Estimated by a model fitted to DFT

1. P4/mmm Ba2Nb5O9(001) on Pm-3n V3Si(100): surrogate r2SCAN+rVV10 separation work 2.15 J m⁻²
2. hexagonal Nb2AlC (0001)/hexagonal Os (0001): surrogate r2SCAN+rVV10 separation work 6 J m⁻²
3. rhombohedral AlF3 (01-12)/rhombohedral LiCoO2 (0001): surrogate r2SCAN+rVV10 separation work 0.67 J m⁻²
4. hexagonal Sm (0001)/tetragonal Cr5B3 (101): surrogate r2SCAN+rVV10 separation work 3.92 J m⁻²